| crystal | functional | free energy of segregation to grain boundaries [eV] |
|---|---|---|
| Br in Cu at 650 K | ML-r²SCAN | -1.1 |
| hafnium in palladium at 600 K | ML-r²SCAN | 0.0 |
| nitrogen in copper at 800 K | ML-r²SCAN | -0.6 |
| zinc in iridium at 750 K | ML-r²SCAN | -0.3 |
| C in hcp Co at 900 K | ML-r²SCAN | -0.5 |
| gallium in aluminum at 700 K | ML-r²SCAN | -0.2 |
| I in Au at 550 K | ML-r²SCAN | -0.7 |
| carbon in tungsten at 500 K | ML-r²SCAN | -2.9 |
| lead in silver at 900 K | ML-r²SCAN | -0.3 |
| boron in palladium at 900 K | ML-r²SCAN | -0.3 |
| potassium in hexagonal close-packed cobalt at 450 K | ML-r²SCAN | -1.8 |
| Be in Al at 900 K | ML-r²SCAN | -0.4 |
| gold in aluminum at 450 K | ML-r²SCAN | -0.5 |
| cadmium in copper at 650 K | ML-r²SCAN | -0.5 |
| selenium in silver at 900 K | ML-r²SCAN | -0.3 |
| cobalt in ruthenium at 850 K | ML-r²SCAN | -0.3 |
| Pb in Pd at 700 K | ML-r²SCAN | -0.3 |
| tin in titanium at 500 K | ML-r²SCAN | -0.2 |
| indium in copper at 450 K | ML-r²SCAN | -0.6 |
| V in Pt at 550 K | ML-r²SCAN | 0.0 |
| rhenium in molybdenum at 700 K | ML-r²SCAN | -0.3 |
| Tc in Mo at 850 K | ML-r²SCAN | -0.3 |
| osmium in tantalum at 400 K | ML-r²SCAN | -0.4 |
| rhenium in copper at 900 K | ML-r²SCAN | -0.3 |